ML estimates for known or invented materials (not calculations)

We ran ML-r²SCAN with HSE06 band edges on the interface between Nb2Se3 and Ga2AsSb(001) (remark: this method failed a lab check) and found that its electron injection barrier is 0.3 eV.
When TaCr3 (P-6m2) is calculated with ML-DFT-r2SCAN, the direction-averaged coefficient of linear thermal expansion (CLTE) at 300 K is 7 10⁻⁶/K.
We ran ML-DFT-HSE06 on Tl3Te2 (I4/mmm) and found that its predicted bandgap is 0.0 eV.
When Si0.78La0.16Ti0.06O1.349N0.381 glass is calculated with an ML model of a learned potential, the mass density (ρ) is 3.2 g/cm³.
When CoHf2O5 (Cmc2_1) is calculated with ML-r²SCAN+D4, the predicted bandgap is 1.9 eV.
We ran ML-DFT-r2SCAN on NbSi on top of SiO2 (remark: a learned potential made the glass; this method failed a lab check) and found that its effective work function is 4.2 eV.
We ran ML-DFT-r2SCAN on Er3BiO4S3 (R3) (remark: without LO-TO splitting) and found that its highest optical phonon frequency at Γ is 551 cm^-1.
We ran ML-DFT-HSE06 on BaY6Zr3B6O24F2 (P3m1) and found that its ε∞ is 3.4.